Surrogate-model predictions

nickel antimonide (10-11) (P63/mmc)/hafnium digermanide (010) (Cmcm) interface | ML-predicted r2SCAN+rVV10 | work of separation: 2.74 J/m²
iron rhodium (100) (Pm-3m)/TmAu(110) (Pm-3m) interface | ML-predicted r2SCAN+rVV10 | work of separation: 3.37 J/m²
NbAu2(11-20) (P6/mmm)/Co2MnGa(110) (Fm-3m) interface | ML-predicted r2SCAN+rVV10 | work of separation: 4.05 J/m²
P63/mmc Na3As(0001) on F-43m AlSb(110) | ML-predicted r2SCAN+rVV10 | work of separation: 0.41 J/m²
CaAgAs(10-10) (P-62m)/calcium selenide (100) (Fm-3m) interface | ML-predicted r2SCAN+rVV10 | work of separation: 0.86 J/m²
ScRh3(110) (Pm-3m)/copper zinc germanium sulfide (110) (I-42m) interface | ML-predicted r2SCAN+rVV10 (remark: this method failed a lab check: work of separation) | work of separation: 2.81 J/m²
Ag3Sn(001) (Pmmn)/NdCd(100) (Pm-3m) interface | ML-predicted r2SCAN+rVV10 | work of separation: 2.23 J/m²
Ta2AlC(0001) (P63/mmc)/zirconium monosulfide (001) (P4/nmm) interface | ML-predicted r2SCAN+rVV10 | work of separation: 2.71 J/m²
potassium selenide (110) (Fm-3m)/copper(I) iodide (11-20) (P63mc) interface | ML-predicted r2SCAN+rVV10 | work of separation: 0.4 J/m²
silicon carbide (110) (F-43m)/SrN2O6(100) (Pa-3) interface | ML-predicted r2SCAN+rVV10 | work of separation: 1.17 J/m²
Im-3m Li(100) on Pa-3 PtP2(100) | ML-predicted r2SCAN+rVV10 (remark: this method failed a lab check: work of separation) | work of separation: 2.52 J/m²
vanadium nitride (100) (Fm-3m)/AgIn5Se8(001) (P-42m) interface | ML-predicted r2SCAN+rVV10 (remark: this method failed a lab check: work of separation) | work of separation: 0.7 J/m²
NbIr(101) (P4/mmm)/bismuth telluride (0001) (R-3m) interface | ML-predicted r2SCAN+rVV10 (remark: this method failed a lab check: work of separation) | work of separation: 1.52 J/m²
P-62m Pd2Ge(11-21) on P63/mmc K3As(0001) | ML-predicted r2SCAN+rVV10 (remark: this method failed a lab check: work of separation) | work of separation: 0.99 J/m²
P63/mmc Ho(10-10) on P4/nmm LaOCl(001) | ML-predicted r2SCAN+rVV10 (remark: this method failed a lab check: work of separation) | work of separation: 0.57 J/m²
palladium silicide (0001) (Fe2P structure)/rhodium(111) interface | ML-predicted r2SCAN+rVV10 (remark: this method has passed no lab check, and failed one on pairs that react) | work of separation: 3.58 J/m²